Compound & Symmetry & Case & Theory & E$_{surf}$ [J/m2] \\
\hline
Y2GaSi & Amm2 & (110) surface & ML-r2SCAN & 1.22 \\
MnSr$_{15}$S$_{48}$(010) surface & P1 & - & ML-r²SCAN+rVV10 & 0.41 \\
Fe$_{2}$Se(100) surface & Pnma & - & ML-r2SCAN & 0.35 \\
MoSbS(111) surface & Pbca & - & ML-r2SCAN & 1.01 \\
RuBiAgO$_{4}$(021) surface & P2$_{1}$ & - & ML-r2SCAN & 0.73 \\
Li3W2N5 & I41 & (110) surface & ML-r²SCAN+rVV10 & 1.25 \\
CoMn$_{3}$Ge$_{2}$(201) surface & Cm & - & ML-r2SCAN & 1.18 \\
RuTeS(111) surface & Pbca & - & ML-r2SCAN & 1.16 \\